Predictions of a model fitted to DFT for possibly hypothetical materials (not simulated directly).

[ML-r²SCAN] V3Ta on amorphous HfSiO4 with 7 O/nm² between them (remark: a learned potential made the glass; this method failed a lab check): effective work function (EWF) = 4.5 eV
[ML-HSE06 with spin–orbit coupling] Si0.3125Ge0.6875/Si0.75Ge0.25 on Ge(110) (remark: this method failed a lab check): valence band discontinuity ΔEv (positive if higher in Si0.3125Ge0.6875) = 0.2 eV
[ML-HSE06 on a learned potential's paths] PbHfAs2O8 [C2/m, no. 12], As vacancy diffusion, ion charge: -1, path: the easiest: activation energy for migration = 1.9 eV
[ML-r²SCAN] glassy Al2O3–SiO2–TiO2–SrO (21.2 mol% Al2O3, 35.2 mol% SiO2, 33.9 mol% TiO2, 9.7 mol% SrO) (remark: a learned potential made the glass): predicted band gap Eg including band-tail states = 3.2 eV
[ML-r2SCAN+rVV10 with HSE06 band edges] Pt(001)/YF3(001) interface: barrier height ΦBn = 5.4 eV
[ML-HSE] Ta4CaPb2O8 [P-62m, no. 189]: predicted Eg = 0.0 eV
[ML-r²SCAN] In in Ir at 600 K: free energy change per solute atom on segregation from the bulk to grain boundaries = -0.8 eV
[ML-r²SCAN] K2InGaSn4 [I-42d] (remark: without LO-TO splitting): highest-frequency Γ mode without LO–TO splitting = 212 cm^-1